According to ML-r2SCAN+rVV10 with HSE06 band edges, a substitutional Mg impurity at the Al site in monoclinic Al₂As₄Sr₃ (C2/c, monoclinic) (optimal growth conditions for forming the defect) (remark: further charges may be stable) has a formation energy (E_F = E_g/2) of -0.08 eV.

At the ML-r2SCAN+rVV10 with HSE06 band edges level, a substitutional Sn impurity at the In site in monoclinic Cu₈In₇S₈ScSe₈ (C2, monoclinic) (optimal growth conditions for forming the defect) (remark: further charges may be stable) shows a formation energy (E_F = E_g/2) of 0.36 eV.

According to ML-r2SCAN+rVV10 with HSE06 band edges, a substitutional Li impurity at the Mg site in monoclinic ordered MgSnAs₁.₅P₀.₅ (C2, monoclinic) (optimal growth conditions for forming the defect) (remark: further charges may be stable) has a formation energy (E_F = E_g/2) of 0.75 eV.

According to ML-r2SCAN with HSE06 band edges, Ni on Sn's site in Cu2ZnSnS4 (Pmn21) (in the growth that favours it most) (remark: further charges may be stable) has a formation energy (E_F = E_g/2) of 1.19 eV.

According to an ML model of the study of a defect (r2SCAN, against HSE06's band edges), the Ag interstitial in cubic C₂N₄Si (Pn3̄m, cubic) (remark: further charges may be stable) has a ΔE_f of the defect at midgap under optimal growth conditions for its formation of 1.85 eV.

According to ML-r2SCAN with HSE06 band edges, a substitutional Sb impurity at the Se site in orthorhombic AgPSe (Pnma, orthorhombic) (optimal growth conditions for forming the defect) (remark: further charges may be stable) has a formation energy (E_F = E_g/2) of 1.17 eV.

At the ML model of the study of a defect (r2SCAN, against HSE06's band edges, with one trapped carrier's self-interaction removed) level, a substitutional Be impurity at the B site in tetragonal As₂BCsKNa (P4/nmm, tetragonal) (remark: further charges may be stable) shows a ΔE_f of the defect at midgap under optimal growth conditions for its formation of 0.34 eV.

According to ML-r2SCAN with HSE06 band edges, O vacancy in Sc3AlO6 (R-3) (in the growth that favours it most) (remark: further charges may be stable) has a formation energy (E_F = E_g/2) of 0.11 eV.

At the ML-r2SCAN with HSE06 band edges level, a substitutional Li impurity at the Sr site in monoclinic O₃SeSr (P2₁/m, monoclinic) (optimal growth conditions for forming the defect) (remark: further charges may be stable) shows a formation energy (E_F = E_g/2) of 0.43 eV.

According to ML-r2SCAN with HSE06 band edges, an Ag-on-La antisite in rhombohedral AgLaSe₂ (R3̄m, rhombohedral) (optimal growth conditions for forming the defect) (remark: further charges may be stable) has a formation energy (E_F = E_g/2) of 0.23 eV.

According to ML-r2SCAN with HSE06 band edges, interstitial Te in Rb6Er10Te3O18 (Pbcn) (in the growth that favours it most) (remark: further charges may be stable) has a formation energy (E_F = E_g/2) of 2.79 eV.

At the ML-r2SCAN+rVV10 with HSE06 band edges level, interstitial S in tetragonal ordered CdTe₀.₂S₀.₈ (I4̄m2, tetragonal) (optimal growth conditions for forming the defect) (remark: further charges may be stable) shows a formation energy (E_F = E_g/2) of 1.67 eV.